compound	space group	functional	remark	result
orthorhombic Cs₂Ge₂H₃Cl₃	Pnma, #62	ML-r2SCAN and r2SCAN+rVV10	-	electronic dielectric constant 3.15
amorphous Si38Sr36La26 oxide	-	ML-HSE	a learned potential made the glass	estimated gap with tail states 5.28 eV